Approximate values: calculated results with some random noise added.

For V_{Cu}-mediated Pt_{Cu} diffusion in copper (Cu) (Fm-3m, fcc), the activation energy for diffusion (E_a) at the approximate r2SCAN meta-GGA level of theory is 2.09 eV.
Modelling a Σ = 5 (210) CSL boundary in Mo containing two vacancies, one each at the spacious site and the tight site with approximate LDA (VASP, on a learned potential's structure, grain ang: 16, mesh ang: 16, relaxed ang: 12), one finds that the segregation energy per point defect is about -2.39 eV.
Entry for V_{Sc}-mediated Ga_{Sc} diffusion in scandium oxide (Sc2O3) (Ia-3, bixbyite, charge state -3): approximate r2SCAN meta-GGA ΔE_m for 3D migration = 2.32 eV.
Approximate HSE06 hybrid DFT predicts the metastable (2+/3+) CTL below the CBM for a C–Ge defect pair (C_{O}–Ge_{Al}) in α-alumina (R-3c) (remark: C_O–Ge_Al(+3) has rearranged away from the named sites) to be about 5.44 eV.
Next is a substitutional In impurity (Ge or Si site) at the Ge-on-Si(110) interface (1.59×10¹⁴ per cm²), where approximate HSE06 hybrid DFT puts the segregation energy from bulk Si at about -0.4 eV.
The approximate PBE0 functional places the (+/2+) CTL above the VBM for a Si–Y defect pair (Si_{Hf}–Y_{Hf}) in m-hafnium oxide (remark: the host may rearrange around Si_Hf–Y_Hf(+1)) at 0.7 eV.
Approximate HSE06 hybrid DFT predicts the E_b (positive means attraction) for p-type limit, E_F = E_v for an O–Sn defect pair (O_{C}–Sn_{C}) in diamond (carbon) to be about 2.55 eV.
Our approximate HSE06 hybrid DFT estimate of the (2-/2+) CTL below the CBM for a F–F defect pair (F_{O}–F_{O}) in HZO (HfZrO4) (Pc, an ordered alloy) is 0.05 eV.
For the E_b (positive means attraction) for Sc_{Hf}^{×} + Ti_{Hf}^{×} → (Sc_{Hf}-Ti_{Hf})^{×} for a Sc–Ti defect pair (Sc_{Hf}–Ti_{Hf}) in HZO (HfZrO4) (Pc, an ordered alloy), the approximate r2SCAN meta-GGA value is -0.1 eV.
When a F–Hf defect pair (F_{O}–Hf_{Al}) in rhombohedral lanthanum aluminate is treated with approximate HSE06 hybrid DFT, the E_b (positive means attraction) for neutral defects is -0.87 eV.
Approximate r2SCAN+rVV10 | a film of SiO2(100) [I-42d] on InGaP2(100) [zincblende (110)] | W_sep | about 1.2 J m-2
For a system consisting of the InAs/GaSb(001) heterojunction with an interfacial Cl interstitial (1.33×10¹⁴ per cm²), the approximate r2SCAN meta-GGA E(solute at interface) − E(solute in bulk InAs) is about -0.17 eV.
For a vacancy of Zn next to a vacancy of Zn in InGaZnO4 (P2/m, an ordered alloy) (remark: v_Zn–v_Zn can rearrange into a lower defect), the metastable (3-/2-) CTL above the VBM at the approximate HSE06 hybrid DFT level of theory is about 1.66 eV.
[approximate r2SCAN+rVV10 with HSE06 band edges] The conduction band offset of WTe2 with respect to PdSe2 for WTe2/PdSe2 bilayer is about -0.21 eV.
Property: valence band offset of In0.3125Al0.6875N with respect to In0.1875Ga0.8125N; system: the interface of In0.3125Al0.6875N with In0.1875Ga0.8125N on a (0001) GaN substrate (remark: this method failed a lab check: barrier for holes); approximate HSE06 + SOC value: about -0.39 eV.
For the migration barrier along [0 0 1] of migration of the Li interstitial in germanium dioxide (GeO2) (P3121, α-quartz, charge state +1), approximate r2SCAN meta-GGA yields about 0.11 eV.
With exchange and correlation described by approximate HSE06 hybrid DFT, the (2+/3+) CTL above the VBM for a Si–W defect pair (Si_{Hf}–W_{Hf}) in monoclinic hafnium oxide (P21/c) is about 0.03 eV.
